Machine-learning estimates for materials that may not exist (not first-principles results)

ML-r²SCAN+U run on Co2Pt3O8 (C2/m) finished: elastic tensor component C33 = 284 GPa
ML-r²SCAN run on tetragonal TaZn2Ga (P4/mmm) finished: elastic tensor component C33 = 260 GPa
ML-r²SCAN run on monoclinic Ca2YAlO5 (P2_1/c) finished: elastic tensor component C33 = 195 GPa
ML-r²SCAN run on CaLa3Au4 (I4/mmm) finished: elastic tensor component C33 = 99 GPa
ML-r²SCAN+U run on YbNbO4 (P21/c) finished: elastic tensor component C33 = 302 GPa
ML-r²SCAN run on Dy6AuZn5 (C2/m) finished: elastic tensor component C33 = 121 GPa
ML-r²SCAN run on rhombohedral Ca3Ga7Sb2As5 (R-3) finished: elastic tensor component C33 = 109 GPa
ML-r²SCAN run on tetragonal GaAuSe (P4/nmm) finished: elastic tensor component C33 = 85 GPa